Estimated by a model fitted to DFT

| formula | symmetry | system | method | result |
|---|---|---|---|---|
| θ-Al2O3 | - | mobile interstitial Mn in the +3 charge state | ML-HSE06 | migration barrier 0.98 eV |
| C | Fd-3m | 0 state of Sr substituting C and migrating via a C vacancy, diamond-cubic | estimated HSE06 | activation energy for migration 9.24 eV |
| tetragonal ZrO2 | - | Ni_int in the +2 charge state | ML-predicted r2SCAN | migration barrier 2.25 eV |
| La2O3 | P-3m1 | interstitial Te diffusion, hexagonal, charge 0 | ML-predicted r2SCAN | energy barrier for diffusion (excluding formation) 0.71 eV |